Surrogate-model predictions

formula; theory; remark; work of separation [J/m^2]
film of Sb2Te2Se (0001) on ZnCl2 (100); surrogate r2SCAN+rVV10; -; 0.31
film of V5Si3 (101) on AgAuF4 (101); surrogate r2SCAN+rVV10; this method failed a lab check: work of separation; 3.54